Neural-network predictions for real and hypothetical materials

Zn2Ge3O8 [C2/c] by ML-r²SCAN and HSE06 → total (electronic + ionic) dielectric constant 10
amorphous Y64N27Ti9 at 2.341 g/cm³ by ML-r2SCAN (remark: a learned potential made the glass) → static relative permittivity 16